Surrogate-model predictions for materials that may not exist

At the ML-r²SCAN with HSE06 band edges level, LuSi on AlGaN2(000-1) (remark: this method failed a lab check) shows an electron barrier height of 1.75 eV.
According to ML-r²SCAN with HSE06 band edges, Ni₃Ge/CdSe(0001̄) (remark: this method failed a lab check) has an electron barrier height of 0.11 eV.
At the ML-r²SCAN with HSE06 band edges level, YRh/AlGaN₂(101̄0) (remark: this method failed a lab check) shows an electron barrier height of 1.71 eV.
According to ML-r²SCAN with HSE06 band edges, Sc₃RuC₄/H-terminated diamond(111) (remark: this method failed a lab check) has an electron barrier height of 4.55 eV.
According to ML-r²SCAN with HSE06 band edges, TiPdGe/AlGaN₂(0001̄) (remark: this method failed a lab check) has an electron barrier height of 1.62 eV.
At the ML-r²SCAN with HSE06 band edges level, ErSi/AlGaN₂(0001) (remark: this method failed a lab check; 4f levels left out) shows an electron barrier height of 0.86 eV.
At the ML-r²SCAN with HSE06 band edges level, Ti₂AlC/Ge(111) (remark: this method failed a lab check) shows an electron barrier height of 0.47 eV.
At the ML-r²SCAN with HSE06 band edges level, TaAl3 on O-terminated diamond(001) (remark: this method failed a lab check) shows an electron barrier height of 3.11 eV.
According to ML-r²SCAN with HSE06 band edges, NbS/β-Ga₂O₃(100) (remark: this method failed a lab check) has an electron barrier height of 0.54 eV.
At the ML-r²SCAN with HSE06 band edges level, V₃Sn/AlAs(110) (remark: this method failed a lab check) shows an electron barrier height of 0.77 eV.
According to ML-r²SCAN with HSE06 band edges, BaSi₆/Si(111), with Ga segregated at the interface (remark: this method failed a lab check) has an electron barrier height of 0.74 eV.
According to ML-r²SCAN with HSE06 band edges, Ir₂P/4H-SiC(0001) (remark: this method failed a lab check) has an electron barrier height of 1.65 eV.